Predictions of a model fitted to DFT for materials that may not exist (not first-principles results).

| compound | symmetry | method | remark | result |
|---|---|---|---|---|
| Al1 In5 Mg6 Pt3 Ru15 | Cm | ML-r2SCAN meta-GGA | - | reflectivity at 633 nm 61.4 % |
| LiPH2Se2 | C2/m | ML-r2SCAN + spin-orbit coupling | - | spin-splitting parameter α of the valence band 0.0000 eV Å |
| Rh1 V4 | I4/m | ML-r2SCAN meta-GGA | - | imaginary part of the interband dielectric function at 0.5 eV 105 |
| Hg3Te2S | Imm2 | ML-r2SCAN+rVV10 | - | imaginary part of the interband dielectric function at 5 eV 7.30 |
| Bi2 Se4 Zn1 | P-42m | ML-r2SCAN meta-GGA | - | r2SCAN-calculated gap in the absence of spin-orbit effects 1.06 eV |
| Al6 Sc1 Ti5 | C2/m | ML-r2SCAN meta-GGA | probably metallic, and in good metals electrons carry most of the heat | lower limit of lattice thermal conductivity 1.39 W/(m K) |
| Au1 Ce2 Cl4 I1 Te2 | C2/c | ML-r2SCAN+rVV10 | - | m_dh* 5.7 m0 |
| ZrPd15In4 | P4/mmm | ML-r2SCAN meta-GGA | - | product of resistivity and electron mean free path along the least favourable axis 29.3 ×10⁻¹⁶ Ω m² |
| ordered Ti3Zn0.25Mg0.75 | P4/mmm | ML-r2SCAN meta-GGA | - | density of states at the Fermi energy 0.85 per eV per atom |
| Rb6PbBr2Cl3 | C2/m | ML-r2SCAN+rVV10 shifted to the HSE06 gap | - | photon energy at which the direct absorption coefficient reaches 10 μm⁻¹ 2.51 eV |
| C2H2BrN3Eu | P21/c | ML-r2SCAN+rVV10 | - | C33 50 GPa |
| Al1 As1 Ba1 F1 | P4/nmm | ML-r2SCAN meta-GGA | - | imaginary part of the interband dielectric function at 5 eV 5.63 |